Estimated by a model fitted to DFT

[ML-predicted HSE06] diamond cubic Si (Fd-3m), Ni interstitial in the first coordination shell of one N atom in an interstitial position: energy released by the reaction N_i(0) + Ni_i(0) → N_i–Ni_i(0) = 0.76 eV
[ML-estimated HSE06] monoclinic HfO2, single Li interstitial adjacent to an interstitial Li atom: neutral-state association energy = 0.76 eV
[ML-HSE06] 4H-SiC, Te at a C site next to a vacancy on the Si site: binding energy (positive if they attract) (Te_C(+2) + v_Si(-1) → Te_C–v_Si(+1)) = 4.67 eV
[surrogate HSE06] monoclinic ZrO2, Mg on Zr's site next to Re on Zr's site (remark: shallow levels aren't counted): transition level above valence band (+1/0) = 2.6 eV
[surrogate HSE06] β-Ga2O3 (C2/m), Al at a site normally held by Ga in the first coordination shell of one Ta atom in place of a host Ga atom (remark: shallow levels aren't counted): transition level for +2/+1 relative to the VBM = 3.33 eV
[ML-HSE06] C (Fd-3m), P-on-C substitution adjacent to the Fe interstitial: binding energy (Fermi level at mid-gap) = -0.81 eV
[ML-HSE06] InGaZnO4 (P2/m), Sb_Zn-Sn_Zn pair, an ordered alloy: pair binding energy (Sb_Zn(+1) + Sn_Zn(+1) + e⁻ → Sb_Zn–Sn_Zn(+1)) = -0.08 eV
[surrogate r2SCAN] zinc-blende GaAs, Fe in interstitial configuration [+2]: hopping barrier for long-range diffusion = 0.61 eV
[ML-predicted HSE06] α-Al2O3, C on O's site next to interstitial Li (remark: shallow levels aren't counted): thermodynamic +7/+5 level above the valence band = 0.66 eV
[surrogate HSE06] sphalerite ZnTe, single Ti atom replacing Zn immediately neighbouring Si substituting for Zn (remark: shallow levels aren't counted): +2/0 charge-state transition energy above the VBM = 1.26 eV
[ML-predicted HSE06] HfZrO4 (Pc), interstitial O paired with the B-on-Hf substitution at nearest-neighbour distance, an ordered alloy (remark: shallow levels aren't counted): ε(-3/-5) measured down from the conduction band edge = 0.1 eV
[surrogate HSE06] bixbyite In2O3 (Ia-3), N_i interstitial beside Ti substituting for In (remark: shallow levels aren't counted): transition level above valence band (+2/+1) = 1.59 eV
[ML-HSE06] HfSiO4 (I41/amd), nearest-neighbor pair of N substituting for O and Cl at an O site: binding energy of the pair in charge state +3 = -0.26 eV
[surrogate HSE06] beta-Si3N4 (P63/m), Zr on Si's site next to interstitial K (remark: shallow levels aren't counted): (0/-1) level measured from the valence band maximum = 4.19 eV
[ML-estimated HSE06] SiGe, ordered as zinc blende (the real alloy is random), first-neighbour pair formed by Sc at a site normally held by Si and F at an interstitial site (remark: shallow levels aren't counted): transition level above valence band (0/-2) = 0.73 eV
[ML-HSE06] wurtzite GaN (P63mc), La_Ga substitution paired with a Sc atom occupying a Ga site (remark: shallow levels aren't counted): transition level above valence band (+1/0) = 0.23 eV
[surrogate HSE06] wurtzite ZnO, I_O substitutional defect in the first coordination shell of substitutional Be on the Zn site: binding energy (positive if they attract) (Be_Zn(+1) + I_O(+2) → Be_Zn–I_O(+3)) = 0.89 eV
[surrogate HSE06] α-quartz SiO2, P substituting for O and the O vacancy on neighbouring sites: pair binding energy for a Fermi level at the valence band's top = -1.85 eV
[ML-predicted HSE06] hexagonal BN, Mg on B's site next to Sr on B's site: stabilization energy of the pair in Mg_B(0) + Sr_B(+1) → Mg_B–Sr_B(+1) = 2.22 eV
[ML-estimated HSE06] rutile GeO2 (P42/mnm), vacancy of Ge next to interstitial vanadium (V, which isn't a vacancy) (remark: shallow levels aren't counted): trap depth Ec − Et (+/0) = 2.4 eV
[surrogate r2SCAN] rutile SnO2, Nb interstitial with charge +3: migration energy = 1.46 eV
[estimated HSE06] zinc-blende BAs, Sr(B) diffusing via V(B) with charge +2: migration barrier = 3.68 eV